Wherever a method is named below, the value is a machine-learned estimate of what it would give, not a calculation or measurement. Some random noise has been added.

Within the ML-estimated r2SCAN+rVV10 approximation, the impurity-modified work of separation for the Pd(001)-on-CdF2(111) (fluorite structure) interface carrying a sheet density of 4.8e14 C atoms per cm² (remark: this method failed a lab check: a work of adhesion's change between two substrates) takes the value about 0.50 J/m2.
Note that the ML-estimated r2SCAN segregation energy for Ag (fcc) on Ge(001) with Sb on a host lattice site at the interface (remark: an idealized interface) is -0.90 eV.
ML-estimated HSE06 interstitial-to-cluster binding energy for interstitial Fe held at a monovacancy with four Sb substituted in its first shell in Ge (remark: all defects neutral): 2.0 eV.
Density functional theory with ML-estimated HSE06 puts the defect-pair binding energy (all species neutral, positive for attraction) for Y at a site normally held by Si paired with a single Sb atom replacing Si at nearest-neighbour distance in SiGe, ordered as zinc blende (the real alloy is random) at 1.57 eV.
ML-estimated r2SCAN predicts the interfacial work of separation (both surfaces relaxed, impurity retained by the one that binds it more strongly) for Y(0001) in contact with YF3(010) (β-YF3 structure) across an interface containing Cr at an areal density of 10.8 nm^-2 (remark: not checked against measurements) to be 0.79 J/m².
With ML-estimated HSE06, the binding energy (neutral pair relative to its separate neutral parts, positive if bound) for the nearest-neighbour pair of the Hf-on-W substitution and interstitial F in bulk 2H-WSe2 is 0.8 eV.
The ML-estimated r2SCAN functional places the interface segregation energy (referenced to the dopant inside the semiconductor, negative if the best interface site attracts it) for the PtGa2 (fluorite type)/Ge(111) interface with one Au atom in an interstitial position (remark: an idealized interface) at -1.7 eV.
According to ML-estimated r2SCAN, the bulk-to-interface segregation energy for the EuSi2 (ThSi2 type)/Si(001) interface with interstitial Pd (remark: an idealized interface) equals about -2.9 eV.
Based on ML-estimated HSE06, the pair stabilization energy (energy saved by combining two neutral defects into a neutral complex) for P substituting for Si paired with Zr at a site normally held by Ge at nearest-neighbour distance in SiGe is estimated at 1.02 eV.
Checked the ML-estimated r2SCAN+rVV10 separation energy per unit area (after relaxation, impurity kept on the side that minimizes the energy) for the Pt(001)/IrO2(110) (rutile structure) interface with an amount of B equivalent to 2/3 ML (remark: this method has passed no lab check, and failed one on pairs that react) and got 3.3 J/m².
Question: For Si at a site normally held by Ge at the junction of Ni2Si and Ge(111) (remark: an idealized interface), what is the segregation energy per atom (most stable interface position minus a position inside the semiconductor) in ML-estimated r2SCAN? Answer: about -0.45 eV.
We report the ML-estimated HSE06 interstitial trapping energy for the defect in germanium made by adding N at an interstitial site to a complex of one vacancy and one Ga on adjoining lattice sites (remark: all defects neutral) as about 3.6 eV.
Evaluating the binding energy (separated minus paired, all defects neutral) for monolayer MoS2 containing one Ge atom in place of a host Mo atom and the Mo monovacancy as nearest neighbours with ML-estimated HSE06 gives 1.7 eV.
